Estimates for ideal, clean interfaces

Formula & Theory & Remark & Ideal work of separation [J m⁻²] \\
\hline
Fm-3m Cs2ZrCl6(110) on F-43m BN(100) & surrogate r2SCAN+rVV10 & - & 0.3 \\
rhombohedral RbSmO$_2$ (0001) with a body-centered cubic Na (100) overlayer & surrogate r2SCAN+rVV10 & this method failed a lab check: work of separation & 0.16 \\
tetragonal CoGa$_3$ (001) with a β-DyH$_2$ (111) overlayer & surrogate r2SCAN+rVV10 & - & 2.04 \\
tetragonal Mo$_5$Si$_3$ (110) with a rhombohedral LiPb (01-12) overlayer & surrogate r2SCAN+rVV10 & - & 2.03 \\
orthorhombic LiC (101) with an orthorhombic WP$_2$ (010) overlayer & surrogate r2SCAN+rVV10 & this method failed a lab check: work of separation & 0.41 \\
cubic BAs (110) with a body-centered cubic Ta (110) overlayer & surrogate r2SCAN+rVV10 & this method failed a lab check: work of separation & 4.1 \\
cubic ScSb (100) with a tetragonal Mn$_2$Au (001) overlayer & surrogate r2SCAN+rVV10 & - & 1.83 \\
rhombohedral CuInO$_2$ (01-12) with a tetragonal AgGaS$_2$ (110) overlayer & surrogate r2SCAN+rVV10 & - & 0.71 \\
Cmcm LaRh(010) on Pna21 ZnCl2(010) & surrogate r2SCAN+rVV10 & this method failed a lab check: work of separation & 1.39 \\
I4/mmm OsAl2(101) on P-3m1 SnS2(0001) & surrogate r2SCAN+rVV10 & - & 1.84 \\
orthorhombic PdSi (111) with a trigonal Co$_2$AlSi$_2$ (0001) overlayer & surrogate r2SCAN+rVV10 & - & 2.32 \\
tetragonal TiAl (001) with a tetragonal YB$_4$ (100) overlayer & surrogate r2SCAN+rVV10 & - & 3.15 \\
F-43m YPtSb(110) on Pnma GdScO3(100) & surrogate r2SCAN+rVV10 & - & 1.16 \\
tetragonal Pr$_2$O$_2$Te (101) with an orthorhombic BaZnOS (011) overlayer & surrogate r2SCAN+rVV10 & - & 1.26 \\
trigonal BaMg$_2$P$_2$ (0001) with a hexagonal Co (0001) overlayer & surrogate r2SCAN+rVV10 & this method failed a lab check: work of separation & 1.74 \\
cubic PrN (100) with a cubic YSe (100) overlayer & surrogate r2SCAN+rVV10 & this method failed a lab check: work of separation & 0.75 \\